Approximate values: calculated results with some random noise added.

Question: For an amorphous Lu₀.₉Hf₀.₁O₁.₅₅ gate dielectric on GaN (remark: a learned potential made the glass; this method failed a lab check: barrier for electrons), what is the band offset CBM(Lu₀.₉Hf₀.₁O₁.₅₅) − CBM(GaN) in approximate r2SCAN with hybrid band edges? Answer: 1.2 eV.
Modelling F_i at the GaAs/Ge(001) heterointerface (1.55×10¹⁴/cm²) with approximate DFT-r2SCAN, one finds that the E(solute at interface) − E(solute in bulk GaAs) is -0.2 eV.
Turning to diffusion of C-site In via C vacancies in diamond-cubic C (q=-2, unpaired electrons: 1) (remark: r2SCAN's barrier changed by -0.86 eV from the smaller supercell to the larger, so it may not be converged in the cell's size), the approximate DFT-HSE06 energy barrier for three-dimensional migration amounts to about 10.2 eV.
If you need the E_bind (energy cost of separating the pair) for p-type limit, EF = Ev for Be_Al–Mg_Al in 2H-AlN, approximate DFT-HSE06 gives -0.1 eV.
In this work, the E_bind (energy cost of separating the pair) for neutral pair from neutral constituents for Ca on Ga's site next to interstitial Be in wurtzite GaN (P63mc) at the approximate DFT-HSE06 level is 4.26 eV.
In the case of Geᵢ diffusion in bixbyite Sc₂O₃ (q=+4), the energy barrier for three-dimensional migration from approximate DFT-HSE06 is about 1.3 eV.
If approximate r2SCAN+rVV10 with HSE06 band edges is used for an I4₁md TaAs (001)/I4₁/a SrMoO₄ (001) stack (remark: this method failed a lab check: a barrier's change between two metals on one substrate), the resulting barrier height ΦBp is 4.60 eV.
For a system consisting of Hf_Al–Vac_O in α-Al₂O₃ (remark: some electrons of Hf_Al(-2) may be the host's own), the approximate DFT-HSE06 E_bind (energy cost of separating the pair) for n-type limit, EF = Ec is about 3.32 eV.
The trap depth Ec − Et (2+/0) for S on As's site next to interstitial H in zinc-blende GaAs (F-43m), according to approximate DFT-HSE06, is 1.20 eV.
If approximate DFT-HSE06 is used for Ta_Hf–Hᵢ in ferroelectric orthorhombic HfO₂, the resulting trap depth Ec − Et (0/−) is about 1.46 eV.
For the activation barrier for 3D migration (upper bound) for Pᵢ diffusion in hexagonal La₂O₃ (q=+5) (remark: The lowest form's or the saddle's largest moves, in the smaller cell and then in HSE06, add up to over 0.8 Å, so HSE06's value is less sure), the approximate DFT-r2SCAN value is 3.50 eV.
In the approximate DFT-r2SCAN description of Al_Si–O_C in 4H-SiC (P6₃mc), the trap level Et − Ev (0/−) is 2.16 eV.
The table lists the approximate DFT-r2SCAN energy barrier for three-dimensional migration for W migration by the interstitial mechanism in Y3Al5O12 (Ia-3d, garnet, charge +2, unpaired electrons: 2) as about 1.1 eV.
For I4₁/amd HfSiO₄ (110) grown on Pnma GaO₂H (100), the band offset VBM(HfSiO₄) − VBM(GaO₂H) expected from approximate r2SCAN+rVV10 with HSE06 band edges is about 0.87 eV.
Modelling an interfacial Ga_Ge or Ga_Si defect in the Si₀.₇₅Ge₀.₂₅/Si(001) heterostructure (1.69×10¹⁴/cm²) (remark: the alloy is an ordered stand-in) with approximate DFT-r2SCAN, one finds that the ΔE (substituting for Si in Si₀.₇₅Ge₀.₂₅ atomic layer 2, relative to the main interface site) is about 0.1 eV.
For SrTiO3/Y0.5Bi0.5GaO3 on Y0.5Bi0.5GaO3(001) (remark: this method failed a lab check: barrier for electrons), the approximate dielectric-dependent hybrid+SOC band offset CBM(Y₀.₅Bi₀.₅GaO₃) − CBM(SrTiO₃) is about 1.68 eV.
If you need the band offset CBM(antimonene) − CBM(ZnPS₃) for antimonene/ZnPS₃ bilayer, approximate r2SCAN+rVV10 with HSE06 band edges gives about -0.14 eV.
